Zn4OF6 (space group P42/nmc) is characterized by a room-temperature ML-estimated C44 of 46.7 GPa.